Predictions of a model fitted to DFT for materials that may not exist (not simulated directly)

With ML-DFT (r2SCAN), we obtain for crystalline RhTa on top of amorphous hafnium oxide (remark: a learned potential made the glass) a work of adhesion Wad for rigid separation of 3.39 J m⁻².

Calculations on Ta2AlC on AlAs(001) with ML-r2SCAN with HSE06 band edges (remark: this method failed a lab check) yield an n-type Schottky barrier height of 0.61 eV.

With ML-DFT (LDA), we obtain for tetragonal TaSiSb (space group P4/nmm, tetragonal) a predicted energy gap of 0.00 eV.

With ML-DFT (r2SCAN), we obtain for a-Al0.65Zn0.19Y0.09Hf0.07O0.735N0.47 (remark: a learned potential made the glass) an εs of 12.1.

Calculations on a (010)-oriented triclinic Li6Ni2O7 surface (space group P-1, triclinic) with ML-DFT (r2SCAN) yield an ionization potential (IP) of 5.03 eV.

With ML-r2SCAN with HSE06 band edges, we obtain for N on C's site in C6H8AgN3O2 (space group P21) (in the growth that favours it most) (remark: further charges may be stable) a formation energy ΔEf with the Fermi level at the center of the bandgap of 1.38 eV.

With ML-r2SCAN+rVV10, we obtain for cubic cobalt monosilicide (100)/tetragonal Ti5Si4(001) (remark: this method failed a lab check) a work of separation of 3.83 J m⁻².

Calculations on Co/Cr site exchange in tetragonal CrCoCu6 (space group P4/mmm, tetragonal) (charge: 0) with ML-DFT (r2SCAN) yield a total energy change on exchanging the positions of two nearby atoms of -0.21 eV.

Calculations on rhombohedral nickel carbide (01-12) on top of chalcopyrite magnesium germanium arsenide (100) with ML-r2SCAN+rVV10 with HSE06 band edges (remark: this method failed a lab check) yield an n-type Schottky barrier height of 0.91 eV.

Calculations on ScW on top of amorphous zirconia, with 7 interfacial O atoms per nm² with ML-DFT (r2SCAN) (remark: a learned potential made the glass) yield a work of adhesion Wad for rigid separation of 3.83 J m⁻².

With ML-r2SCAN+rVV10 with HSE06 band edges, we obtain for tetragonal SrGa4(101) on top of cubic zinc gallate (111) (remark: this method failed a lab check) an n-type Schottky barrier height of 0.42 eV.

Calculations on the junction between β-In0.25Ga1.75O3 and β-Al0.5In0.5GaO3, (−201) orientation, at the in-plane lattice constant of β-Al0.75In0.5Ga0.75O3 with an ML model of a dielectric-dependent hybrid + spin-orbit coupling (remark: this method failed a lab check) yield a CBM of β-Al0.5In0.5GaO3 relative to β-In0.25Ga1.75O3 of 0.22 eV.